ML estimates for possibly hypothetical materials (not calculations).

Calculations on BaSrCu₂Pt₂O₈ in Cc, monoclinic with ML-DFT-r2SCAN yield a B_0 of 123 GPa.
With ML-DFT-r2SCAN, we obtain for Ca₂Ag₆CuSb in C2/m, monoclinic a predicted electronic band gap of 0.0 eV.
Calculations on amorphous Co58Ge23Fe16Si3 oxide with ML-r2SCAN with HSE06's shift (remark: a learned potential made the glass; this method failed a lab check) yield a predicted Tauc optical gap of 3.9 eV.
With ML-r2SCAN+U, we obtain for Pb₂CdF₈ in C2/m, monoclinic an electron effective mass of 1.3 m_0.
With ML-r2SCAN+U, we obtain for the (10-2) surface of Pr2CoVO6 in P21/c (from the bulk band edges) (remark: 4f levels left out) an E_vac − E_VBM of 4.4 eV.
Calculations on a Ti₃Ga/AlGaSb₂(001) Schottky contact with ML-r2SCAN with HSE06 band edges (remark: this method failed a lab check) yield an electron Schottky barrier of 0.5 eV.
With ML-r2SCAN, from the Fermi surface, we obtain for Sc2Zn5Sn in Pbam a directionally averaged Drude plasma energy of 4.7 eV.
Calculations on arsenic-site tellurium (TeAs) in BiAsO₄ in I4₁/amd, tetragonal with an ML model of the study of a defect (r2SCAN, against HSE06's band edges, with one trapped carrier's self-interaction removed) (remark: further charges may be stable) yield a ΔH_f of the defect at E_F = E_VBM + E_g/2 in its most favorable growth limit of 1.0 eV.